a Sc3CoC4/SiGe(110) Schottky junction was studied in ML-r2SCAN meta-GGA, where its energy per unit interface area equals 0.3 J/m^2.
a Ti3Pt/InAlAs2(110) Schottky junction was studied in ML-r2SCAN meta-GGA, where its energy per unit interface area equals 0.4 J/m^2.
Within ML-r2SCAN meta-GGA, a HfSn/GaN(10-10) Schottky junction is found to have an energy per unit interface area of -0.2 J/m^2.
Within ML-r2SCAN meta-GGA, a ZrGe2/InAlAs2(110) Schottky junction is found to have an energy per unit interface area of 0.6 J/m^2.
Sc3Si5 on InGaAs2(110) was studied in ML-r2SCAN meta-GGA, where its energy per unit interface area equals 0.2 J/m^2.
a VPt3/GaP(110) Schottky junction was studied in ML-r2SCAN meta-GGA, where its energy per unit interface area equals 0.5 J/m^2.
Within ML-r2SCAN meta-GGA, a Sc3FeC4/4H-SiC(000-1) Schottky junction is found to have an energy per unit interface area of 1.6 J/m^2.
Within ML-r2SCAN meta-GGA, an Au5Sn/O-terminated diamond(100) Schottky junction is found to have an energy per unit interface area of -1.3 J/m^2.
Within ML-r2SCAN meta-GGA, a PdPb2/InP(100) Schottky junction is found to have an energy per unit interface area of 0.6 J/m^2.
TiSe on 6H-SiC(0001) was studied in ML-r2SCAN meta-GGA, where its energy per unit interface area equals 2.0 J/m^2.
Within ML-r2SCAN meta-GGA, a V2AlC/BeTe(110) Schottky junction is found to have an energy per unit interface area of 0.9 J/m^2.
Within ML-r2SCAN meta-GGA, Hf2Au on CdSe(0001) is found to have an energy per unit interface area of -0.1 J/m^2.